Estimates, from a fitted model

For each compound: ML-estimated thermal conductivity [W/(m K)]; ML-estimated average volume per atom [Å³ per atom]; ML-estimated modulus of rigidity [GPa]; ML-estimated bulk modulus [GPa]; ML-estimated enthalpy of formation from the elements [eV/atom]
orthorhombic GeZnSe2 (Pnma, orthorhombic) = 3.6 24 19 34.0 -0.56
Pd2Tm2CaSeO11 = 2.3 12.3 55 123 -2.03
Na4Ti2Ge3O12 = 2.8 12.7 41 80 -2.43
Sc0.76Yb1.24Si2O7 = 4.3 12.2 69 157 -3.51
Tl9RbS5 = 0.51 30 7.6 17.4 -0.43
SrMg(CO3)2 = 3.1 11.3 40 83 -2.43
Bi0.78Sb1.22Te3 = 1.2 32 19 38.6 -0.13
CuY2SrO5 = 2.8 13.2 67 133 -3.08